1. Ga27Li21Se21Sn31 glass: ML-r2SCAN with HSE06's shift (remark: a learned potential made the glass; this method failed a lab check) predicted Tauc band gap 0.8 eV
2. Ga9Sb61Te30 glass: ML-r2SCAN with HSE06's shift (remark: a learned potential made the glass; this method failed a lab check) predicted Tauc band gap 0.3 eV
3. Bi2O3-PbO-SiO2 glass (36.1 mol% Bi2O3 and 19 mol% SiO2, balance PbO): ML-r2SCAN with HSE06's shift (remark: a learned potential made the glass; this method failed a lab check) predicted Tauc band gap 3.2 eV
4. amorphous Hf47Ti35Al18 oxide: ML-r2SCAN with HSE06's shift (remark: a learned potential made the glass; this method failed a lab check) predicted Tauc band gap 4.3 eV
5. As47Ge22Se31 glass: ML-r2SCAN with HSE06's shift (remark: a learned potential made the glass; this method failed a lab check) predicted Tauc band gap 1.0 eV
6. Ag14Ge2Sb47Se37 glass: ML-r2SCAN with HSE06's shift (remark: a learned potential made the glass; this method failed a lab check) predicted Tauc band gap 0.5 eV
7. SiO2-B2O3-Bi2O3 glass (21.7 mol% B2O3 and 9.9 mol% Bi2O3, balance SiO2): ML-r2SCAN with HSE06's shift (remark: a learned potential made the glass; this method failed a lab check) predicted Tauc band gap 5.1 eV
8. amorphous Ge5S63Te32: ML-r2SCAN with HSE06's shift (remark: a learned potential made the glass; this method failed a lab check) predicted Tauc band gap 1.0 eV